Estimated by a model fitted to DFT

{"formula": "rhombohedral RbPrSe2(0001) covered by tetragonal MgF2(100)", "xc": "ML-r2SCAN+rVV10", "ideal work of separation (W_sep) [J/m^2]": 0.21}
{"formula": "Rh(001) on TiO2(110) (brookite structure)", "xc": "ML-r2SCAN+rVV10", "remark": "this method failed a lab check: a work of adhesion's change between two substrates", "separation work [J/m^2]": 1.59}
{"formula": "hexagonal WB2(0001) covered by hexagonal LaZn5(0001)", "xc": "ML-r2SCAN+rVV10", "ideal work of separation (W_sep) [J/m^2]": 4.18}
{"formula": "orthorhombic LaInO3(110) covered by tetragonal BaTiO3(110)", "xc": "ML-r2SCAN+rVV10", "ideal work of separation (W_sep) [J/m^2]": 1.62}
{"formula": "α-Pt2Si(100) covered by β-Mo2N(101)", "xc": "ML-r2SCAN+rVV10", "ideal work of separation (W_sep) [J/m^2]": 4.34}
{"formula": "tetragonal Mo5Si3(110) covered by rhombohedral PdCoO2(01-15)", "xc": "ML-r2SCAN+rVV10", "ideal work of separation (W_sep) [J/m^2]": 3.49}
{"formula": "cubic NbO(100) covered by hexagonal Mo2GaC(0001)", "xc": "ML-r2SCAN+rVV10", "ideal work of separation (W_sep) [J/m^2]": 4.73}
{"formula": "cubic RbI(100) covered by hexagonal NiSb(0001)", "xc": "ML-r2SCAN+rVV10", "remark": "this method failed a lab check: work of separation", "ideal work of separation (W_sep) [J/m^2]": 0.64}
{"formula": "tetragonal TiGa3(001) covered by rock-salt ThP(100)", "xc": "ML-r2SCAN+rVV10", "ideal work of separation (W_sep) [J/m^2]": 1.98}
{"formula": "O-terminated PdCoO2(0001) covered by Pb(111)", "xc": "ML-r2SCAN+rVV10", "remark": "this method has passed no lab check, and failed one on pairs that react", "separation work [J/m^2]": 2.47}
{"formula": "Pnma CoB(110) on Fm-3m TbTe(100)", "xc": "ML-r2SCAN+rVV10", "ideal work of separation (W_sep) [J/m^2]": 2.14}
{"formula": "cubic PdCu3(110) covered by marcasite-type CuSe2(001)", "xc": "ML-r2SCAN+rVV10", "ideal work of separation (W_sep) [J/m^2]": 2.11}
{"formula": "cubic TiPtGe(110) covered by rhombohedral RbSmSe2(10-14)", "xc": "ML-r2SCAN+rVV10", "ideal work of separation (W_sep) [J/m^2]": 1.22}
{"formula": "chalcopyrite ZnSnSb2(110) covered by cubic MgSe2(110)", "xc": "ML-r2SCAN+rVV10", "ideal work of separation (W_sep) [J/m^2]": 0.82}
{"formula": "Im-3m W(100) on P42/mmc PtS(101)", "xc": "ML-r2SCAN+rVV10", "remark": "this method failed a lab check: work of separation", "ideal work of separation (W_sep) [J/m^2]": 3.9}
{"formula": "tetragonal NiSi3P4(100) covered by rhombohedral Bi(01-12)", "xc": "ML-r2SCAN+rVV10", "remark": "this method failed a lab check: work of separation", "ideal work of separation (W_sep) [J/m^2]": 0.72}
{"formula": "WO3(−101) covered by Al(111)", "xc": "ML-r2SCAN+rVV10", "remark": "this method failed a lab check: a work of adhesion's change between two substrates", "separation work [J/m^2]": 1.18}
{"formula": "cubic ZnAl2O4(111) covered by CsCl-type ThTe(111)", "xc": "ML-r2SCAN+rVV10", "remark": "this method failed a lab check: work of separation", "ideal work of separation (W_sep) [J/m^2]": 3.6}
{"formula": "L12 ScRh3(111) covered by tetragonal CuAl2(110)", "xc": "ML-r2SCAN+rVV10", "ideal work of separation (W_sep) [J/m^2]": 4.34}
{"formula": "Fm-3m Ag(100) on Pm-3m KTaO3(100)", "xc": "ML-r2SCAN+rVV10", "remark": "this method failed a lab check: work of separation", "ideal work of separation (W_sep) [J/m^2]": 0.45}
{"formula": "Pm-3m MgPd(111) on Cmmm Nb5B6(010)", "xc": "ML-r2SCAN+rVV10", "ideal work of separation (W_sep) [J/m^2]": 3.58}
{"formula": "TeO2(101) covered by Ir(001)", "xc": "ML-r2SCAN+rVV10", "remark": "this method failed a lab check: a work of adhesion's change between two substrates", "separation work [J/m^2]": 1.49}
{"formula": "cubic ScAuSn(100) covered by cubic ScN(100)", "xc": "ML-r2SCAN+rVV10", "ideal work of separation (W_sep) [J/m^2]": 0.98}
{"formula": "cubic BP(111)B covered by tetragonal CoSn2(100)", "xc": "ML-r2SCAN+rVV10", "remark": "this method failed a lab check: work of separation", "ideal work of separation (W_sep) [J/m^2]": 1.76}